Crystal, Symmetry, Case, Theory, Surface energy [J m⁻²]
hexagonal Nb₅AlSn₃(0001) slab, P6₃/mcm, -, ML-r2SCAN, 1.79
trigonal Ti₉O₂S₄(10-13) slab, P-3c1, -, ML-r2SCAN, 1.59
monoclinic Sc₄C₃(010) slab, C2/m, -, ML-LDA, 1.79
ZrCo, Pmma, (111) surface, ML-r2SCAN, 2.07
tetragonal HfGa₃N₄(100) slab, I4/mmm, -, ML-r2SCAN, 0.76
cubic PtCaSb(110) slab, P2₁3, -, ML-r2SCAN, 0.79
rhombohedral Rb₈In₁₁(0001) slab, R-3c, -, ML-r2SCAN, 0.21
olivine-type CaCoGeO₄(001) slab, -, -, ML-r2SCAN+U+rVV10, 1.24